ML-HSE06 hybrid DFT predicts that Ba3TeSe2 (P-3) has an optical permittivity ε_opt of 4.89.